Output of a DFT surrogate for real and hypothetical materials

When Pt3H7KN8O4 (P-1, triclinic) is calculated with ML-r²SCAN+rVV10, the energy offset between the first and second valence bands is 0.35 eV.
When CdLaZnNbO6 (P1, triclinic) is calculated with ML-r2SCAN meta-GGA, the energy offset between the first and second valence bands is 0.03 eV.